# Neural-network predictions for known or invented materials

ML-HSE06 hybrid DFT run on DyCrO₃ (Pm3̄m), (110) surface plane, from the bulk band edges (remark: 4f levels left out) finished: CBM depth below vacuum = 2.3 eV
ML-r2SCAN meta-GGA run on LaTlOS (Cmcm), at 300 K finished: Wigner coherence term as a percentage of total κ_L = 8